Approximate values from a learned model (not simulated directly):

Formula & Space group & System & Method & Remark & Result \\
\hline
CrMo2S4 & C2/c & - & ML-HSE06 & - & hole mass 1.0 m_e \\
Fm-3m Al(100) on Pca21 PtGeSe(010) & - & - & ML-r²SCAN+rVV10 & this method failed a lab check & work of separation per unit area 1.5 J/m² \\
R-3 La4Ti3O12(0001) on Imma MgB7(001) & - & - & ML-r²SCAN+rVV10 with HSE06 band edges & - & valence band offset of La4Ti3O12 with respect to MgB7 -2.9 eV \\
amorphous SiO2/HfO2 gate stack with 50% Ge–50% V oxide dipole layer & - & - & ML-r2SCAN & a learned potential made the glass; this method failed a lab check; the HfO2 is largely crystalline & ΔVT -0.18 V \\
amorphous As24Sb17Se28S31 & - & - & ML-r²SCAN+D3 & a learned potential made the glass & formation energy -0.1 eV/atom \\
KOs8Si6Sb2 & P4/mmm & - & ML-r2SCAN & - & shear elastic modulus 61 GPa \\
largely disordered Al3Ni/a-ZrO2 stack, with 2 O/nm² at the interface & - & - & ML-r2SCAN & a learned potential made the glass & unrelaxed W_sep 2.9 J/m² \\
InGaO3 & C2/m & In vacancy & ML-r²SCAN with HSE06 band edges & further charges may be stable & trap level Et − Ev (+/0) 1.3 eV \\
Hf(0001)–1L-MoS2 interface & - & - & ML-r²SCAN+rVV10 & - & unrelaxed work of adhesion 3.2 J/m² \\
Ba0.5Sr0.5ZrO3/Ba0.5Ca0.5TiO3 on LaLuO3(001) & - & - & an ML model of a dielectric-dependent hybrid+SOC & this method failed a lab check & valence band offset of Ba0.5Sr0.5ZrO3 with respect to Ba0.5Ca0.5TiO3 -0.8 eV \\
PrGaSn & P63/mmc & (10-12) surface & ML-r2SCAN & - & electron work function 3.9 eV \\
Sr2Au3 & R-3m & (10-14) surface & ML-r²SCAN+rVV10 & - & surface energy per unit area 0.6 J/m² \\
Ba4GaNbO8 (001) surface & P21/c & from the bulk band edges & ML-HSE06 & - & ionization potential 4.6 eV \\
Al3SiBi2C3Se2 (104) surface & P4mm & - & an ML model of the study of adsorption in HSE06 (starting from r²SCAN's structures) & - & hybrid-DFT (HSE06) adsorption energy for *H -0.8 eV \\
Pd & - & isolated S impurity & ML-r2SCAN & - & impurity solution energy relative to its pure element 0.3 eV \\
amorphous 37.6In2O3-58.2GeO2-4.3Bi2O3 (mol%) & - & - & ML-r2SCAN & a learned potential made the glass & static dielectric constant 13 \\
interface of LaIn0.75Sc0.25O3 with SrSn0.25Zr0.75O3 (substrate: BaHf0.75Sn0.25O3(001)) & - & - & an ML model of a dielectric-dependent hybrid+SOC & this method failed a lab check & conduction band offset of SrZr0.75Sn0.25O3 with respect to LaSc0.25In0.75O3 0.2 eV \\
a-Si0.7Al0.3O0.868N0.655 & - & - & ML-r²SCAN+rVV10 & a learned potential made the glass & elastic modulus (E) 162 GPa \\
Sr2TiO4 & I4/mmm & (112) surface & ML-r²SCAN+rVV10 & - & ionization potential 5.0 eV \\
Fm-3m Ag(100) on a Fm-3m CeO2(111) substrate & - & - & ML-r²SCAN+rVV10 with HSE06 band edges & this method failed a lab check & ΦBn 0.7 eV \\
RbIO4 & I41/a & - & ML-HSE06 & without LO-TO splitting & highest optical phonon frequency at Γ 886 cm-1 \\
Sr3Ga2Al4 & C2/m & - & ML-r2SCAN & - & E_form -0.4 eV/atom \\
Pnma Ni2Si(001)/P63/mmc C(0001) stack & - & - & ML-r²SCAN+rVV10 & this method failed a lab check & work of separation per unit area 0.5 J/m² \\
amorphous B2Si2O7 on GaN & - & - & ML-r²SCAN with hybrid band edges & a learned potential made the glass; this method failed a lab check & conduction-band offset ΔEc (B2Si2O7 relative to GaN) 4.5 eV \\